These calculated values have been blurred a little, so none is exact.

Estimated energy of the lowest-lying structure found with net charge -2 and pair distance 4.47 Å, referenced to the closest pair for Mg on Ga's site next to Zn on Ga's site in beta-Ga2O3 (C2/m) (approximate r2SCAN): about -0.1 eV.
For the barium-zirconium pair (Ba_Hf–Zr_Hf) in monoclinic hafnia, the association energy ((Ba_Hf–Zr_Hf)[-2] formed from Ba_Hf[-2] + Zr_Hf[0], positive means attraction) at the approximate r2SCAN level of theory is about 0.0 eV.
Density functional theory with approximate r²SCAN with HSE06 band edges puts the n-type barrier height for the AlN (000-1)/TiFe interface (remark: this method failed its lab check) at 2.19 eV.
System: monolayer GaTe supported on TiC (100); functional: approximate r²SCAN+rVV10; unrelaxed interfacial cleavage energy: about 0.65 J/m^2.
Based on approximate HSE06, the association energy (neutral defects, positive means attraction) for Se on Si's site next to Se on Si's site in diamond cubic Si (Fd-3m) is estimated at 1.78 eV.
Within the approximate r2SCAN approximation, the work of separation with slabs frozen at the interface geometry for the Ru3Pb/amorphous SiO2 interface (remark: a learned potential made the glass) takes the value about 0.48 J/m^2.
For the InAlAs2 (001)/Ti3Rh5 interface (remark: this method failed its lab check), approximate r²SCAN with HSE06 band edges gives the n-type barrier height as about 0.5 eV.
The approximate r2SCAN functional places the energy of the lowest-lying structure found with net charge 0 and pair distance 3.85 Å, referenced to the closest pair for the arsenic-gallium pair (As_Si–Ga_Si) in diamond cubic silicon at 0.5 eV.
